Output of a DFT surrogate for possibly hypothetical materials (not simulated directly).

ML-DD-RSH-CAM run on Na2Ta4O11 (R-3c), Fe on Ta's site (remark: further charges may be stable) finished: (-/0) level relative to the valence band maximum = 1.83 eV
an ML model of a dielectric-dependent hybrid with spin–orbit coupling run on β-In0.5Al1.5O3/β-In0.5Al0.5GaO3, strained to β-AlIn0.25Ga0.75O3 (010) (remark: this method failed a lab check) finished: VBO (β-Al1.5In0.5O3 − β-Al0.5In0.5GaO3) = -0.46 eV
ML-r2SCAN+rVV10 run on LaNbAs4Se10 (R3m) finished: incompressibility = 34.9 GPa
ML-r2SCAN+rVV10 run on CuZn2AlSe4 (Pmn2_1) finished: incompressibility = 71 GPa
ML-r2SCANh run on NiInGaSnN4 (Pc) (remark: without LO-TO splitting) finished: highest optical phonon frequency at Γ = 712 cm-1
ML-r2SCAN+rVV10 with HSE06 band edges run on PdTe2(0001) on NaNO3(11-20) (remark: this method failed a lab check) finished: Ec − EF at the interface = 1.74 eV
ML-r2SCAN with HSE06 band edges run on alpha-bismuth tetratitanate, Tb_Bi center, in the growth regime where the defect forms most readily (remark: further charges may be stable) finished: formation energy with the Fermi level at midgap = 0.55 eV
ML-r2SCAN+rVV10 run on BaGaF5 (P212121) finished: predicted VBM–CBM gap = 7.11 eV
ML-r2SCAN+rVV10 run on amorphous Si46Ga22Al17Mg15 oxynitride with 24% N (remark: a learned potential made the glass) finished: mass density = 3.28 g/cm³
ML-r2SCAN+rVV10 with HSE06 band edges run on monolayer BiOBr on Y(0001) (remark: this method failed a lab check) finished: Ec − EF at the interface = -0.71 eV
ML-r2SCAN+rVV10 run on K4ScNp3S8 (R-3m) finished: mh = 1.06 m0
ML-DFT-r2SCAN run on Sc8P2Pd2Pt11 (Amm2) finished: formation energy per atom = -1.22 eV/atom